Machine-learning estimates, not calculations

## I4/mmm MoSi2(110) on P-6m2 TaN(10-11)
ML-estimated r²SCAN+rVV10 results
ideal work of separation: 4.29 J/m2

## Fd-3m Bi2Ir2O7(111) on Im-3m Fe(111)
ML-estimated r²SCAN+rVV10 results
ideal work of separation: 2.93 J/m2

## magnesium (0001)/Ni2In3 (10-10)
ML-estimated r²SCAN+rVV10 results
ideal work of separation: 2.02 J/m2

## strontium stannate (010)/zinc selenide (100)
ML-estimated r²SCAN+rVV10 results
ideal work of separation: 1.2 J/m2

## CoPt (001)/titanium aluminide (101)
ML-estimated r²SCAN+rVV10 results
ideal work of separation: 4.88 J/m2

## C2/m Pt3Si(11-1) on P63mc AlN(11-20)
ML-estimated r²SCAN+rVV10 results
remark: this method failed a lab check: work of separation
ideal work of separation: 2.57 J/m2

## niobium monoxide (100)/HoMg (100)
ML-estimated r²SCAN+rVV10 results
ideal work of separation: 2.86 J/m2

## copper indium sulfide (103)/silver cobalt oxide (0001)
ML-estimated r²SCAN+rVV10 results
ideal work of separation: 1.64 J/m2

## Fm-3m LaH2(111) on P-31c Ti6O(10-10)
ML-estimated r²SCAN+rVV10 results
ideal work of separation: 2.2 J/m2

## silver (110)/MgMoN2 (10-10)
ML-estimated r²SCAN+rVV10 results
remark: this method failed a lab check: work of separation
ideal work of separation: 1.41 J/m2

## P4/mmm MnPd(001) on I4/mmm Pt2Si(112)
ML-estimated r²SCAN+rVV10 results
ideal work of separation: 3.46 J/m2

## rhodium monotelluride (10-10)/HoRh (110)
ML-estimated r²SCAN+rVV10 results
ideal work of separation: 2.23 J/m2